Surrogate-model predictions

zinc-blende CdTe, complex of Ag on the Cd sublattice and Mg on the Cd sublattice at nearest-neighbour separation by ML-estimated HSE06 => binding energy of the -1 complex 0.03 eV
α-quartz SiO2, Cu at an interstitial site with the As_Si substitutional defect as its nearest neighbour by ML-estimated HSE06 => pair binding energy (As_Si(+1) + Cu_i(+1) → As_Si–Cu_i(+2)) -1.22 eV
germanium, Sn_Ge-K_i pair by ML-predicted HSE06 => binding energy (positive if they attract) (Sn_Ge(0) + K_i(+1) → Sn_Ge–K_i(+1)) 0.06 eV
bixbyite In2O3, K_In substitutional defect and one B atom in place of a host In atom side by side by estimated HSE06 => binding energy (positive if they attract) (Fermi level at mid-gap) 0.93 eV
zinc-blende GaAs (F-43m), complex of Cd at a Ga site and Si in place of one Ga atom by ML-predicted HSE06 => complex binding energy with E_F at mid-gap 0.34 eV
wurtzite AlN, nearest-neighbour pair of the Al-on-N substitution and one N atom in an interstitial position by ML-predicted HSE06 => binding energy for E_F pinned at the conduction band's bottom 0.21 eV
rutile TiO2, Zn on the Ti site paired with an extra, interstitial Mn atom by ML-predicted HSE06 => binding energy (positive if they attract) (between neutral defects) 4.63 eV
litharge-type SnO, Br_O-Zn_Sn pair by ML-HSE06 => binding energy (positive if they attract) (Br_O(+1) + Zn_Sn(0) → Br_O–Zn_Sn(+1)) 0.39 eV
zinc-blende GaP, Re_Ga-V_P pair by ML-estimated HSE06 => binding energy for all-neutral constituents 1.56 eV
monoclinic HfO2, Lu_Hf substitution paired with P at an O site by ML-predicted HSE06 => binding energy (positive if they attract) (Lu_Hf(-1) + P_O(+1) → Lu_Hf–P_O(0)) 0.46 eV
Hf0.5Zr0.5O2 in hafnia's polar orthorhombic form, with Hf and Zr in alternate (001) planes, vacant zirconium site beside lutetium replacing a hafnium atom by ML-HSE06 => Fermi-level-dependent binding energy at the conduction band's bottom -0.44 eV
wurtzite GaN, C_i defect with the O-on-N substitution as its nearest neighbour by ML-estimated HSE06 => binding energy for O_N(+1) + C_i(+2) → O_N–C_i(+3) -1.36 eV
4H-SiC, Co_Si-N_Si complex by ML-predicted HSE06 => association energy for Co_Si(-2) + N_Si(+1) → Co_Si–N_Si(-1) 1.42 eV
cubic AlAs, missing Al atom beside a Mg_Al substitution by estimated HSE06 => binding energy of the complex formed via Mg_Al(-1) + v_Al(0) → Mg_Al–v_Al(-1) 0.2 eV
diamond cubic Si (Fd-3m), Au on the Si sublattice as a nearest neighbour of one Zn atom in place of a host Si atom by ML-HSE06 => binding energy (positive if they attract) (between neutral defects) 1.68 eV
β-Si3N4 (P63/m), O-on-N substitution immediately neighbouring the K interstitial by ML-estimated HSE06 => binding energy (positive if they attract) (between neutral defects) 3.16 eV